Estimated by a model fitted to DFT

## α-quartz SiO2, Cu on Si's site next to Re on Si's site
estimated HSE06 results
pair binding energy at total charge -2: 2.48 eV

## wurtzite ZnO, K on the Zn sublattice with the S_O substitutional defect as its nearest neighbour
estimated HSE06 results
remark: shallow levels aren't counted
transition level above valence band (+3/+1): 0.83 eV

## 4H-SiC, O_C substitutional defect with substitutional F on the C site as its nearest neighbour
ML-estimated HSE06 results
remark: shallow levels aren't counted
ε(0/-1) − E_V: 2.87 eV

## wurtzite GaN [P63mc], 1NN complex of substitutional F on the N site with the Ni_i defect
estimated HSE06 results
binding energy of the 0 complex: 0.75 eV

## zinc-blende InP [F-43m], calcium substituting for indium next to chlorine at a phosphorus site
ML-HSE06 results
binding energy (positive if they attract) (between neutral defects): 2.08 eV

## wurtzite AlN, nearest-neighbor pair of Zr substituting for Al and In replacing an Al atom
ML-estimated HSE06 results
remark: shallow levels aren't counted
transition level above valence band (0/-1): 5.05 eV

## zinc-blende GaP, Se at a site normally held by P immediately neighbouring one Si atom in place of a host Ga atom
ML-HSE06 results
remark: shallow levels aren't counted
E(+2/0) − E_VBM: 2.01 eV

## θ-Al2O3, Be on Al's site next to C on O's site
estimated HSE06 results
neutral-state association energy: 2.13 eV

## monoclinic ZrO2, Si on Zr's site next to interstitial N
surrogate HSE06 results
remark: shallow levels aren't counted
transition level above valence band (+5/+3): 0.5 eV

## zinc-blende GaSb [F-43m], Be_Ga-Cl_Sb complex
surrogate HSE06 results
complex binding energy, Be_Ga(-1) + Cl_Sb(0) → Be_Ga–Cl_Sb(-1): 0.39 eV

## bixbyite In2O3, Te_O substitution beside a Te atom occupying an O site
estimated HSE06 results
pair binding energy at total charge +6: -0.64 eV

## BN [F-43m], interstitial Y diffusion, zinc-blende, charge +1
ML-estimated r2SCAN results
energy barrier for diffusion (excluding formation): 1.74 eV

## diamond-cubic Ge, Al on the Ge sublattice and F occupying one Ge site on neighbouring sites
ML-HSE06 results
remark: shallow levels aren't counted
ε(+2/+1) − E_V: 0.23 eV

## C [Fd-3m], Fe atom at an interstitial site carrying total charge 0, diamond-cubic
estimated HSE06 results
migration energy: 1.2 eV

## AlAs [F-43m], N_As–V_As pair with charge -1, zinc-blende
surrogate r2SCAN results
migration energy: 2.57 eV

## zinc-blende ZnTe, complex of Se substituting for Te and F on the Te sublattice at nearest-neighbour separation
estimated HSE06 results
binding energy (positive if they attract) (Fermi level at the conduction band's bottom): 0.25 eV

## Si2N2O [Cmc21], vacancy of O next to interstitial H
surrogate HSE06 results
binding energy (positive if they attract) (Fermi level at the valence band's top): -1.08 eV

## Si [Fd-3m], Mn migration by the vacancy mechanism, diamond-cubic, on Si's site, paired with a vacancy of Si, charge -1
ML-predicted r2SCAN results
migration energy: 1.41 eV

## InGaZnO4 [P2/m], La replacing an In atom paired with Na in place of one Zn atom, an ordered alloy
estimated HSE06 results
energy lowering upon pairing, La_In(0) + Na_Zn(-1) → La_In–Na_Zn(-1): 0.02 eV

## monoclinic HfO2, S on the O sublattice adjacent to the Cr_i defect
ML-HSE06 results
remark: shallow levels aren't counted
thermodynamic 0/-1 level above the valence band: 4.87 eV

## β-Si3N4 [P63/m], K occupying one Si site next to the Ge-on-Si substitution
estimated HSE06 results
complex binding energy with E_F at mid-gap: 0.01 eV

## zinc-blende ZnSe [F-43m], complex of B in place of one Zn atom and a vacancy on the Zn site
ML-predicted HSE06 results
binding energy associated with B_Zn(+1) + v_Zn(-1) → B_Zn–v_Zn(0): 0.71 eV

## rock-salt MgO, Te replacing an O atom beside a Lu_Mg substitution
surrogate HSE06 results
remark: shallow levels aren't counted
+5/+4 transition level relative to the CBM (downward): 6.54 eV

## wurtzite BeO, substitutional Si on the Be site as a nearest neighbour of C substituting for O
ML-predicted HSE06 results
remark: shallow levels aren't counted
+1/0 thermodynamic level (from VBM): 3.48 eV